compound	symmetry	system	theory	result
Zr3OCl3	I-43m	(100) slab	an ML model of the study of adsorption in HSE06 (starting from r2SCAN's structures)	E_ad of S using HSE06 -1.69 eV
ordered In0.5Ga0.5F3	R-3	(10-14) slab	ML-RPBE	E_ad of H using RPBE 0.23 eV
Fe2TiIr	I4/mmm	(101) surface	ML-RPBE	E_ad of H using RPBE -0.58 eV
cubic perovskite VBaO3	-	(100) slab	ML-BEEF-vdW, on RPBE's structures	ΔE_ads of S* (DFT, BEEF-vdW) -0.54 eV
RhIrZn2	Cm	(010) surface	ML-r²SCAN	E_ad of O using r²SCAN 0.22 eV
Al6Cu5Si4Ag2Pd15	P4/mmm	(111) surface	ML-r²SCAN	E_ad of C using r²SCAN 3.34 eV
FeMnSr3O6	Cmcm	(001) slab	an ML model of the study of adsorption in HSE06 (starting from r2SCAN's structures)	E_ad of H using HSE06 -0.88 eV
SnNi8Zn7O16	R-3m	(01-15) slab	ML-RPBE	RPBE-calculated adsorption energy E_ads for CO -0.81 eV
InNiSi	P4/nmm	(101) slab	ML-RPBE	E_ad of H using RPBE -0.18 eV
Mn2GaCrS4	P21/m	(10-3) surface	ML-RPBE	E_ad of Cl using RPBE -0.50 eV
Cd4Hg2Y2Pd3	I4/mmm	(001) slab	ML-r²SCAN	*H2O adsorption energy ΔE from r2SCAN -0.29 eV
ScYN2	R-3m	(10-14) slab	ML-r²SCAN	E_ad of H using r²SCAN -0.30 eV
BiPdSe	C2/m	(100) surface	ML-r²SCAN	E_ad of C using r²SCAN 4.56 eV
InRh5Zn2B2	P41	(110) slab	ML-RPBE	E_ad of O using RPBE 0.36 eV
Pt2Mg	C2/m	(101) slab	ML-RPBE	E_ad of O using RPBE 0.62 eV
Ni5Ga3Sn2	Cmcm	(010) surface	ML-r²SCAN	*NH3 adsorption energy ΔE from r2SCAN -0.69 eV
Ge4Ru3O14	Pmn21	(110) slab	ML-RPBE	E_ad of O using RPBE 2.52 eV
BaAl3In3Sb2Pd6	P21/m	(010) slab	ML-RPBE	E_ad of H using RPBE -0.11 eV
Co9Y4Si5	R-3m	(01-18) slab	ML-RPBE	RPBE-calculated adsorption energy E_ads for OOH 1.68 eV
ReMo3Si8	Cmmm	(021) slab	an ML model of the study of adsorption in HSE06+D4 (starting from r2SCAN's structures)	O adsorption energy (HSE06+D4) -0.78 eV
V3CrCa4O12	I41/a	(105) slab	an ML model of the study of adsorption in HSE06+D4 (starting from r2SCAN's structures)	ΔE_ads(CO) at the HSE06-D4 level -0.94 eV
C14H12N2O8	P-1	(010) slab	an ML model of the study of adsorption in HSE06 (starting from r2SCAN's structures)	E_ad of F using HSE06 1.12 eV
Co2YGe2	I4/mmm	(001) slab	ML-RPBE	RPBE-calculated adsorption energy E_ads for CH3 0.64 eV
Ni4TiSi2	P42/mnm	(110) slab	ML-r²SCAN	E_ad of O using r²SCAN -1.81 eV